Estimates for ideal, clean interfaces

cubic KBr (100) deposited on cubic SnTe (100) by ML-estimated r2SCAN+rVV10 => work of separation W<sub>sep</sub> 0.34 J m-2